According to ML-r2SCAN and HSE06, U3Mg12P4N8O3 [P-1] has a static dielectric constant κ of 22.
At the ML-r2SCAN, with HSE06's ε∞ level, PuAc2O6 [Pnnm] shows a static dielectric constant κ of 16.
At the ML-r²SCAN level, Cu2K4Te2S [Pbcn] shows a static dielectric constant κ of 7.
According to ML-r2SCAN and r2SCAN+rVV10, ZnAlAsS [R3m] has a static dielectric constant κ of 10.
At the ML-r²SCAN level, Sr2LuAsO6 [P21/c] shows a static dielectric constant κ of 18.
According to ML-r²SCAN, InF2 [C2/m] has a static dielectric constant κ of 12.
According to ML-r2SCAN and r2SCAN+rVV10, PbBiAuS3 [R3m] has a static dielectric constant κ of 41.
According to ML-r²SCAN, BeNa2SiO4 [P2_1/c] has a static dielectric constant κ of 6.5.
At the ML-PBE0 level, RhNaF4 [R-3] shows a static dielectric constant κ of 4.6.
At the ML-r2SCAN+rVV10 and PBEsol+U level, PdYLaS5 [P-1] shows a static dielectric constant κ of 23.
At the ML-r2SCAN and r2SCAN+rVV10 level, Hg3Ga5Al3F28 [P3] shows a static dielectric constant κ of 8.
At the ML-r2SCAN and r2SCAN+rVV10 level, Ba2OSe [P4/nmm] shows a static dielectric constant κ of 17.
At the ML-r²SCAN level, InRbAs2O7 [P-1] shows a static dielectric constant κ of 8.
According to ML-r²SCAN, RbLaSiC4N8 [I-4] has a static dielectric constant κ of 8.
According to ML-r2SCAN+U and HSE06, TiMnNaO4 [R3] has a static dielectric constant κ of 20.
At the ML-PBEsol+U level, NiTiO3 [R-3] shows a static dielectric constant κ of 20.